Ge3CO8 (space group P-1) by ML-DFT (r2SCAN) → high-frequency polarizability α∞ 14.2 Å³ per formula unit
stillwellite-type barium borophosphate by ML-DFT (r2SCAN) → high-frequency polarizability α∞ 9.0 Å³ per formula unit
Ag21InS7Br7Cl (space group P21/m) by ML-hybrid DFT (HSE06) → high-frequency polarizability α∞ 74 Å³ per formula unit
BaRbAs3 (space group C2/m) by ML-hybrid DFT (HSE06) → high-frequency polarizability α∞ 25.3 Å³ per formula unit
MoO8As2 (space group C2/m) by ML-hybrid DFT (HSE06) → high-frequency polarizability α∞ 16.6 Å³ per formula unit
Cd4Be3MgGe8As16 (space group Cmc21) by ML-hybrid DFT (HSE06) → high-frequency polarizability α∞ 78 Å³ per formula unit
CaLiH3 (space group Pm-3m) by ML-hybrid DFT (HSE06) → high-frequency polarizability α∞ 6.15 Å³ per formula unit
Ba2Ca9MgSi6 (space group Pmn21) by ML-hybrid DFT (HSE06) → high-frequency polarizability α∞ 79 Å³ per formula unit
Pd2KS3 (space group R-3m) by ML-DFT (r2SCAN) → high-frequency polarizability α∞ 24.4 Å³ per formula unit
Ge3Se4O2 (space group P3m1) by ML-hybrid DFT (HSE06) → high-frequency polarizability α∞ 30.2 Å³ per formula unit
BaPS3 (space group Cc) by ML-hybrid DFT (HSE06) → high-frequency polarizability α∞ 24.1 Å³ per formula unit
FeMg2BiTe6 (space group R3) by ML-r2SCAN+U and HSE06 → high-frequency polarizability α∞ 53.9 Å³ per formula unit
RaV2O6 (space group Pnma) by ML-DFT (r2SCAN) → high-frequency polarizability α∞ 15.4 Å³ per formula unit
PuCaBa3O6 (space group R-3c) by ML-hybrid DFT (HSE06) → high-frequency polarizability α∞ 22.0 Å³ per formula unit
Nb2P4O15 (space group Imma) by ML-DFT (r2SCAN) → high-frequency polarizability α∞ 30.6 Å³ per formula unit
Sr4BiTaV6O22 (space group P1) by ML-DFT (r2SCAN) → high-frequency polarizability α∞ 53.9 Å³ per formula unit